Surrogate-model predictions

compound & method & ideal work of separation (W$_{sep}$) [J/m^2] \\
\hline
hexagonal NbSe$_2$(0001)/cubic Nb$_3$Te(110) & ML-r2SCAN+rVV10 & 2.45 \\